# Approximate values from a learned model (not calculations)

Formula  Symmetry  System  Functional  Remark  Result
CsKThBr6  P-31c  -  ML-r2SCAN+rVV10  -  formation energy -2.01 eV/atom
Cs2KMn(CGa)6  P2_1/c  -  ML-r2SCAN meta-GGA  without LO-TO splitting  ω_max(Γ) 1075 1/cm
K2SeO4 (10-10)  P-62m  -  ML-r2SCAN meta-GGA  -  valence band maximum below the vacuum level 5.87 eV
NiPt5Sb  P-43m  -  ML-r2SCAN meta-GGA  -  ω_p 3.23 eV
Ti2PdCu (110)  Fm-3m  -  an ML model of the study of adsorption in HSE06 (starting from r2SCAN's structures)  -  ΔE_ads(CO) at the HSE06 level -2.63 eV
Os3Mg electrode on a-HfSiO4  -  -  ML-r2SCAN meta-GGA  a learned potential made the glass; this method failed a lab check  gate electrode EWF 3.86 eV
a-La0.49Si0.34Al0.1Y0.07O1.32N0.233  -  -  an ML model of a learned potential  -  density (d) 4.91 g/cm^3
Pt2ZrSe4  R-3m  -  ML-HSE06 hybrid DFT  -  estimated E_g 0.00 eV
Na2Mg2Si4O11  P-1  -  ML-r2SCAN meta-GGA  -  K_0 87 GPa
In0.5Ga0.5As/aluminum phosphide heterostructure, coherently strained to (110)-oriented GaAs  -  -  ML-HSE06 with spin–orbit coupling  this method failed a lab check  barrier height for electrons going from In0.5Ga0.5As to AlP 0.11 eV
Pr3Cu13NiSn7Au2  Amm2  -  ML-r2SCAN meta-GGA  -  ω_p 3.46 eV
YSc2Mg4  Cmmm  (201) surface  ML-r2SCAN meta-GGA  -  vacuum work function 3.56 eV
single-layer molybdenum diselenide supported on nickel monoaluminide (110)  -  -  ML-r2SCAN+rVV10 with HSE06 band edges  this method failed a lab check  n-type Schottky barrier 0.68 eV
a-Ge59Te41  -  -  ML-r2SCAN+rVV10  a learned potential made the glass  formation energy 0.11 eV/atom
IrLa on amorphous HfSiO4 with 2 O/nm² between them  -  -  ML-r2SCAN meta-GGA  a learned potential made the glass  unrelaxed interfacial separation energy per unit area 2.06 J m-2
NaCaRh4Ge4  P4/mmm  (110) surface  ML-r2SCAN meta-GGA  -  vacuum work function 3.75 eV
Ca6Zr2GaFeSe2O18  P2_1/c  -  ML-r2SCAN+U  -  K_0 162 GPa
Sr3PdC3  P6_3/m  neutral vacant strontium site, Sr-rich  ML-r2SCAN meta-GGA  -  energy of formation 2.38 eV
Ba5Ag4Au  P4/mmm  -  ML-r2SCAN meta-GGA  -  formation energy -0.33 eV/atom
Be2PtBr6  Pmna  -  ML-optB86b-vdW  -  formation energy -0.71 eV/atom
Ra2SiO4  P2_13  -  ML-r2SCAN meta-GGA  -  electronic dielectric constant 3.27
CsK2PuF6  P21/c  -  ML-r2SCAN+U  -  estimated E_g 2.20 eV
Mn8Cd3Hg3Pd  R-3m  -  ML-r2SCAN meta-GGA  -  estimated E_g 0.00 eV
amorphous Al44La33Si23 oxide  -  -  ML-r2SCAN with HSE06's shift  a learned potential made the glass; this method failed a lab check  estimated Tauc optical gap 6.22 eV
Al7BN8  P3m1  -  ML-r2SCAN meta-GGA  -  electronic dielectric constant 4.32
BeHg2PoS5  Imm2  T/K = 300  ML-r2SCAN+rVV10  -  monoisotopic lattice thermal conductivity 0.74 W/m-K
Ca8Ni2WAu2 (10-10)  R-3m  -  ML-r2SCAN meta-GGA  -  vacuum work function 2.65 eV
a-Hf0.9Si0.1O2 on a gallium nitride substrate  -  -  ML-r2SCAN with hybrid band edges  a learned potential made the glass; this method failed a lab check  CBO (Hf0.9Si0.1O2 relative to GaN) 2.10 eV
Ti  P6_3/mmc  Rh at infinite dilution  ML-r2SCAN meta-GGA  -  ΔH_sol (elemental solute reference) -0.89 eV
lead(111)/indium oxide (01−12) (corundum structure)  -  -  ML-r2SCAN+rVV10 with HSE06 band edges  -  n-type Schottky barrier -0.23 eV
Cs4SnGe8  I4mm  Ge migration by the interstitial mechanism, path: the easiest  ML-r2SCAN on a learned potential's paths  -  migration energy 0.49 eV
KInS2  R-3m  -  ML-r2SCAN meta-GGA  -  electronic dielectric constant 5.06